Surrogate-model predictions

At the estimated r2SCAN+rVV10 level, chalcopyrite CuInTe₂(110) on top of orthorhombic ThSe₂(101) shows a W_sep of 0.56 J m⁻².
According to estimated r2SCAN+rVV10, cubic Pd₃Sn(100) on top of B2 ErMg(100) has a W_sep of 4.07 J m⁻².
According to estimated r2SCAN+rVV10, Pm-3m YbHg(111) on Pmmn Cu3Al(100) has a W_sep of 2.26 J m⁻².
According to estimated r2SCAN+rVV10, Fm-3m Pt(100) on Pm-3n Nb3Ge(110) has a W_sep of 6.09 J m⁻².
At the estimated r2SCAN+rVV10 level, face-centered cubic Ag(111) on top of cubic V₃Sn(100) shows a W_sep of 2.29 J m⁻².
According to estimated r2SCAN+rVV10, I-4 Ti3Ge(110) on P21 Te2O5(001) (remark: this method failed a lab check: work of separation) has a W_sep of 3.42 J m⁻².
At the estimated r2SCAN+rVV10 level, A15 Nb₃Te(100) on top of cubic ScSe(100) shows a W_sep of 1.76 J m⁻².
According to estimated r2SCAN+rVV10, P63/mmc TaS2(0001) on Cmc21 WP2(111) has a W_sep of 1.07 J m⁻².
According to estimated r2SCAN+rVV10, the Tl(0001)–LaAlO₃(10−14) (rhombohedral perovskite type) interface (remark: this method failed a lab check: a work of adhesion's change between two substrates) has a W_sep of 0.53 J m⁻².
At the estimated r2SCAN+rVV10 level, cubic YPt₃(100) on top of cubic BaSnO₃(110) (remark: this method failed a lab check: work of separation) shows a W_sep of 1.99 J m⁻².
According to estimated r2SCAN+rVV10, orthorhombic NiSi(011) on top of ε-GaSe(0001) (remark: this method failed a lab check: work of separation) has a W_sep of 0.39 J m⁻².
According to estimated r2SCAN+rVV10, cubic CoAl(110) on top of cubic RuSi(110) (remark: this method failed a lab check: work of separation) has a W_sep of 4.19 J m⁻².
According to estimated r2SCAN+rVV10, hexagonal LaBr₃(10-10) on top of rhombohedral CsICl₂(12-32) has a W_sep of 0.2 J m⁻².
According to estimated r2SCAN+rVV10, Au(001) on TiSi2(010) (C54 structure) (remark: this method has passed no lab check, and failed one on pairs that react) has a W_sep of 2.67 J m⁻².
According to estimated r2SCAN+rVV10, Pm-3n V3Ge(100) on P4/mmm PdHg(101) has a W_sep of 2.6 J m⁻².
According to estimated r2SCAN+rVV10, orthorhombic PdSi(101) on top of tetragonal Mn₂Au(110) has a W_sep of 2.47 J m⁻².